| Crystal | Symmetry | Case | Method | Result |
|---|---|---|---|---|
| a-Sb20Si4Te76 | - | - | an ML model of a learned potential | density (d) 5.8 g/cm³ |
| Ba2Pd6B (barium palladium boride) | Fm-3m, cubic | (331) facet | ML-r2SCAN | surface formation energy 1.0 J m-2 |